Estimated by a model fitted to DFT

tetragonal TaO2(100)/tetragonal Mo2B(101); ML-r2SCAN+rVV10; ideal work of separation: 2.52 J/m^2
monoclinic TaS3(10-1)/cubic SmRh(110); ML-r2SCAN+rVV10; ideal work of separation: 2.02 J/m^2
Pm-3m HfRu(111) on Fd-3m Ge(110); ML-r2SCAN+rVV10 (remark: this method failed a lab check: work of separation); ideal work of separation: 3.77 J/m^2
I4/m Ti5Se4(110) on R-3m LiPb(11-20); ML-r2SCAN+rVV10; ideal work of separation: 0.79 J/m^2
cubic Mo(111)/trigonal Ti3O(0001); ML-r2SCAN+rVV10; ideal work of separation: 4.67 J/m^2
trigonal Ti6O(0001)/cubic YZn(111); ML-r2SCAN+rVV10; ideal work of separation: 3.16 J/m^2
hexagonal Be(10-10)/tetragonal Ba2ZrS4(101); ML-r2SCAN+rVV10 (remark: this method failed a lab check: work of separation); ideal work of separation: 0.91 J/m^2
hexagonal Nb3Se4(10-10)/trigonal La2O3(0001); ML-r2SCAN+rVV10 (remark: this method failed a lab check: work of separation); ideal work of separation: 1.16 J/m^2